# Neural-network predictions

ML-r2SCAN+rVV10 run on Zr(0001) on CeO2(111) (fluorite structure) finished: interface distance d_int = 1.19 angstrom